Predictions of a model fitted to DFT for materials that may not exist (not simulated directly):

[ML-r2SCAN+rVV10] two-layer Mg2Al2Se5 (remark: this method failed a lab check): work of separation W_sep = 0.24 J/m2
[ML-HSE06+SOC] In0.4375Ga0.5625As0.1875P0.8125/AlAs, strained to GaAs (001) (remark: this method failed a lab check): band offset CBM(AlAs) − CBM(In0.4375Ga0.5625As0.1875P0.8125) = 0.0 eV
[ML-r2SCAN+rVV10 with HSE06 band edges] ML BiOBr in contact with ZrSiTe (remark: this method failed a lab check): Schottky barrier Φn = 0.0 eV
[ML-HSE06+SOC] Si1−xGex (x = 0.34375)/Si0.78125Ge0.1875Sn0.03125, strained to Si0.93Ge0.07 (110) (remark: this method failed a lab check): band offset CBM(Si0.78125Ge0.1875Sn0.03125) − CBM(Si0.65625Ge0.34375) = -0.1 eV
[ML-r2SCAN meta-GGA] Ti5In2Al (I4/mmm): K0 = 107 GPa
[ML-r2SCAN+U] Li2AsO(SO4)2 (I4cm) (remark: without LO-TO splitting): highest Γ-point phonon frequency = 1314 cm⁻¹
[ML-r2SCAN+rVV10 with HSE06 band edges] Pnma Mg2SiO4(101) on Fm-3m Li3Sb(100), fit 3: band offset VBM(Mg2SiO4) − VBM(Li3Sb) = -4.9 eV
[ML-r2SCAN meta-GGA] OsTaRh4(101) surface (Pmmm): electron work function = 4.8 eV